{"formula": "CsBaFe3F12", "sg": "C2/c, No. 15", "case": "(110) surface", "xc": "ML-r²SCAN", "ionization energy [eV]": 7.23}